Machine-learning estimates (not simulated directly):

At the ML-DFT-r2SCAN level, Y9Ni3PtRh2 (Imm2) shows a ρ_0λ along the best axis of 25.5 ×10⁻¹⁶ Ω m².
At the ML-DFT-r2SCAN level, Tm6Al8Co4Cu9C4 (Immm) shows a ρ_0λ along the best axis of 19.7 ×10⁻¹⁶ Ω m².
According to ML-DFT-r2SCAN, ZrMn2Pd (P4/mmm) has a ρ_0λ along the best axis of 12.8 ×10⁻¹⁶ Ω m².
According to ML-DFT-r2SCAN, ScVSi2 (Pmc21) has a ρ_0λ along the best axis of 37.0 ×10⁻¹⁶ Ω m².